Surrogate-model predictions for materials that may not exist (not simulated directly):

At the ML-r²SCAN+rVV10 with HSE06 band edges level, the Bi(01-12)–single-layer SnS interface (remark: this method failed a lab check) shows an n-type Schottky barrier height of 1.01 eV.

At the ML-r²SCAN+rVV10 with HSE06 band edges level, the Sb(01-12)–single-layer MoSi2N4 interface (remark: this method failed a lab check) shows an n-type Schottky barrier height of 0.47 eV.

At the ML-r²SCAN+rVV10 with HSE06 band edges level, the HfSiS–single-layer WSSe (Se side down) interface (remark: this method failed a lab check) shows an n-type Schottky barrier height of 1.48 eV.

At the ML-r²SCAN+rVV10 with HSE06 band edges level, monolayer ZrS3 on Ru(0001) (remark: this method failed a lab check) shows an n-type Schottky barrier height of 0.19 eV.

At the ML-r²SCAN+rVV10 with HSE06 band edges level, the WSi2(110)–single-layer GaS interface (remark: this method failed a lab check) shows an n-type Schottky barrier height of 0.59 eV.

At the ML-r²SCAN+rVV10 with HSE06 band edges level, the In(001)–single-layer α-In2Se3 (octahedral In down) interface (remark: this method failed a lab check) shows an n-type Schottky barrier height of -0.53 eV.

At the ML-r²SCAN+rVV10 with HSE06 band edges level, the V(110)–single-layer ZrSe2 interface (remark: this method failed a lab check) shows an n-type Schottky barrier height of 0.38 eV.

At the ML-r²SCAN+rVV10 with HSE06 band edges level, the NbC(100)–single-layer Bi2Se3 interface (remark: this method failed a lab check) shows an n-type Schottky barrier height of -0.89 eV.

According to ML-r²SCAN+rVV10 with HSE06 band edges, the VTe2–single-layer GaSe interface (remark: this method failed a lab check) has an n-type Schottky barrier height of 1.42 eV.

At the ML-r²SCAN+rVV10 with HSE06 band edges level, the Cu3Au(111)–single-layer MoS2 interface (remark: this method failed a lab check) shows an n-type Schottky barrier height of 0.50 eV.

According to ML-r²SCAN+rVV10 with HSE06 band edges, the Ga(010)–single-layer ZrS3 interface (remark: this method failed a lab check) has an n-type Schottky barrier height of 0.12 eV.

At the ML-r²SCAN+rVV10 with HSE06 band edges level, the NiTe2–single-layer MoTe2 interface (remark: this method failed a lab check) shows an n-type Schottky barrier height of 0.74 eV.

According to ML-r²SCAN+rVV10 with HSE06 band edges, the Ir(111)–single-layer GeSe interface (remark: this method failed a lab check) has an n-type Schottky barrier height of 0.94 eV.

According to ML-r²SCAN+rVV10 with HSE06 band edges, the TiS2–single-layer phosphorene interface (remark: this method failed a lab check) has an n-type Schottky barrier height of 1.31 eV.

At the ML-r²SCAN+rVV10 with HSE06 band edges level, the Rh(100)–single-layer SnS2 interface (remark: this method failed a lab check) shows an n-type Schottky barrier height of 0.68 eV.

At the ML-r²SCAN+rVV10 with HSE06 band edges level, the Cu3Au(111)–single-layer InSe interface (remark: this method failed a lab check) shows an n-type Schottky barrier height of 0.28 eV.